ML estimates (not simulated directly):

The (100) facet of RbTeF5 [Pnma] (from the bulk band edges) was studied in ML-hybrid DFT (HSE06), where its ionization potential (IP) equals 8.09 eV.

The (103) facet of Ba4Bi2O [I4/mmm] (from the bulk band edges) was studied in ML-r2SCAN+rVV10, where its ionization potential (IP) equals 1.94 eV.

Within ML-r2SCAN+rVV10, the (130) surface of NaAsTe2 [C2/c] (from the bulk band edges) is found to have an ionization potential (IP) of 4.86 eV.

Within ML-hybrid DFT (HSE06), the (011) facet of Li5NCl2 [Immm] (from the bulk band edges) is found to have an ionization potential (IP) of 4.28 eV.

Within ML-hybrid DFT (HSE06), the (10-14) facet of LuCu6Ta7O22 [R-3] (from the bulk band edges) is found to have an ionization potential (IP) of 6.24 eV.

The (111) surface of MgCu2O3 [Cmmm] (from the bulk band edges) was studied in ML-DFT (r2SCAN), where its ionization potential (IP) equals 4.92 eV.

The (011) facet of Sr2CaWO6 [Pmmn] (from the bulk band edges) was studied in ML-hybrid DFT (HSE06), where its ionization potential (IP) equals 4.92 eV.

The (10-11) surface of AgGa(SeO4)2 [R-3] (from the bulk band edges) was studied in ML-hybrid DFT (HSE06), where its ionization potential (IP) equals 9.12 eV.

Within ML-hybrid DFT (HSE06), the (110) facet of CuTa2O6 [Imm2] (from the bulk band edges) is found to have an ionization potential (IP) of 8.28 eV.

Within ML-r2SCAN+rVV10, the (001) facet of RbAgBr2 [Cmcm] (from the bulk band edges) is found to have an ionization potential (IP) of 5.63 eV.

The (100) facet of BaSn(AsO4)2 [C2/m] (from the bulk band edges) was studied in ML-DFT (r2SCAN), where its ionization potential (IP) equals 9.16 eV.

Within ML-hybrid DFT (HSE06), the (010) surface of CaZnSe2 [Pna21] (from the bulk band edges) is found to have an ionization potential (IP) of 5.87 eV.